Estimated by a model fitted to DFT

AlTi$_4$N$_3$(0001)/orthorhombic BiVO$_4$(010) was studied in surrogate r2SCAN+rVV10 (remark: this method failed a lab check: work of separation), where its work of separation equals 3.6 J/m².

Within surrogate r2SCAN+rVV10, TaO$_2$(100)/TiN(100) is found to have a work of separation of 1.83 J/m².

P63/mmc Dy(0001) on P42/mmc PtS(100) was studied in surrogate r2SCAN+rVV10 (remark: this method failed a lab check: work of separation), where its work of separation equals 3.96 J/m².

Cu3Au(111) on TiAl-ended Ti3AlC(001) (antiperovskite structure) was studied in surrogate r2SCAN+rVV10 (remark: this method has passed no lab check, and failed one on pairs that react), where its work of separation equals 2.98 J/m².

Within surrogate r2SCAN+rVV10, Sr(0001)/β-Co(100) is found to have a work of separation of 2.2 J/m².

tetragonal MoO$_2$(001)/Bi$_2$Se$_3$(0001) was studied in surrogate r2SCAN+rVV10 (remark: this method failed a lab check: work of separation), where its work of separation equals 0.75 J/m².

CsAu(110)/orthorhombic SrZrO$_3$(001) was studied in surrogate r2SCAN+rVV10, where its work of separation equals 0.89 J/m².

Within surrogate r2SCAN+rVV10, Ti$_3$AlC(100)/PtSn(10$\bar{1}$1) is found to have a work of separation of 3.68 J/m².

Cmce Ga(001) on Fm-3m Ag(111) was studied in surrogate r2SCAN+rVV10, where its work of separation equals 1.6 J/m².

Within surrogate r2SCAN+rVV10, Ni$_3$P(100)/SrTl(100) is found to have a work of separation of 2.28 J/m².

Within surrogate r2SCAN+rVV10, TaN(10$\bar{1}$0) [P$\bar{6}$m2]/cubic GaN(100) (remark: this method failed a lab check: work of separation) is found to have a work of separation of 1.87 J/m².

ZnSb$_2$O$_6$(101)/BAs(110) was studied in surrogate r2SCAN+rVV10, where its work of separation equals 1.74 J/m².

Sc$_3$InN(110)/YTaO$_4$(11$\bar{1}$) was studied in surrogate r2SCAN+rVV10 (remark: this method failed a lab check: work of separation), where its work of separation equals 1.71 J/m².

Within surrogate r2SCAN+rVV10, BaSnF6 (11-20) [R-3] covered by ThN (111) [Fm-3m] (remark: this method failed a lab check: work of separation) is found to have a work of separation of 3.77 J/m².

AlN (11-20) [P63mc] covered by BaSnF6 (10-10) [R-3] was studied in surrogate r2SCAN+rVV10, where its work of separation equals 2 J/m².

Im-3m Mo(110) on F-43m YNiSb(110) was studied in surrogate r2SCAN+rVV10 (remark: this method failed a lab check: work of separation), where its work of separation equals 3.39 J/m².

ZrB$_2$(10$\bar{1}$1)/Mg$_2$Sn(111) was studied in surrogate r2SCAN+rVV10 (remark: this method failed a lab check: work of separation), where its work of separation equals 1.47 J/m².

Within surrogate r2SCAN+rVV10, R-3m TlBiTe2(0001) on I4/mmm Th2N2Te(103) is found to have a work of separation of 0.34 J/m².

Within surrogate r2SCAN+rVV10, Zr$_2$Ni(101)/Ta$_2$N(10$\bar{1}$0) is found to have a work of separation of 4.45 J/m².

ZrRh$_3$(100)/TbMg(100) was studied in surrogate r2SCAN+rVV10, where its work of separation equals 4.45 J/m².

P63/mmc YCuO2(10-10) on I4/mmm Bi2O2Se(101) was studied in surrogate r2SCAN+rVV10, where its work of separation equals 0.53 J/m².

Within surrogate r2SCAN+rVV10, P-6m2 MoP(10-11) on Fm-3m CaSe(100) (remark: this method failed a lab check: work of separation) is found to have a work of separation of 1.54 J/m².

Within surrogate r2SCAN+rVV10, Pd$_7$Se$_2$(10$\bar{1}$)/Ca$_2$Ta$_2$O$_7$(100) (remark: this method failed a lab check: work of separation) is found to have a work of separation of 1.05 J/m².

Al(110)/BiOBr(001) was studied in surrogate r2SCAN+rVV10 (remark: this method failed a lab check: work of separation), where its work of separation equals 0.34 J/m².